Estimates for ideal, clean interfaces

| compound | functional | remark | ideal work of separation [J m-2] |
|---|---|---|---|
| Fm-3m Pt(100) on F-43m TaRuSb(110) | ML-estimated r2SCAN+rVV10 | this method failed a lab check: work of separation | 4.43 |
| film of cubic HfRu(100) on rhombohedral SrSn<sub>2</sub>As<sub>2</sub>(0001) | ML-estimated r2SCAN+rVV10 | - | 2.37 |
| film of orthorhombic La<sub>3</sub>TaO<sub>7</sub>(100) on rhombohedral LaAlO<sub>3</sub>(01-12) | ML-estimated r2SCAN+rVV10 | - | 2.86 |
| film of tetragonal Nb<sub>4</sub>O<sub>5</sub>(100) on orthorhombic RuB<sub>2</sub>(100) | ML-estimated r2SCAN+rVV10 | - | 4.49 |